Estimates, from a fitted model

For each compound: ML-estimated bandgap [eV]; ML-estimated thermal conductivity [W/mK]; ML-estimated melting point [K]; ML-estimated formation enthalpy per atom [eV/atom]; ML-estimated bulk modulus [GPa]
Fe4BiAg3O9, 1.71 2.2 1292 -1.2 130
Na2Zn(SiSe3)2 (I4/mcm), 2.93 0.9 906 -0.9 25
Li1.88Na0.12RuO3, 0.17 3.9 1277 -1.7 110
Sr0.25Ba0.75Ag2SnTe4, 0.82 0.40 1063 -0.63 29
Rb3Li4Ga7O14 (P3_121), 5.10 3.9 1621 -2.2 75
P2CS3NF11, 5.25 1.1 283 -1.8 10
Ba0.25Sr1.75As6O17 (P2_1), 4.49 2.5 1254 -1.9 70
Cs2TeCl4I2, 2.05 0.44 832 -1.3 14